{"compound": "trigonal GST (0001)/cubic barium oxide (100) junction", "method": "ML-r2SCAN+rVV10", "remark": "this method failed a lab check", "work per unit area to separate the interface into two free surfaces [J m-2]": 0.34}
{"compound": "diruthenium phosphide deposited on gallium antimonide (110)", "method": "ML-DFT (r2SCAN)", "interfacial energy [J m-2]": 0.76}
{"compound": "Zr3Au deposited on In2AsP (001)", "method": "ML-r2SCAN with HSE06 band edges", "remark": "this method failed a lab check", "φ_Bn [eV]": -0.13}
{"compound": "rhombohedral PdHf3S6", "space_group": "R-3, No. 148", "method": "ML-HSE06 + SOC", "m_h* [m_0]": 0.51}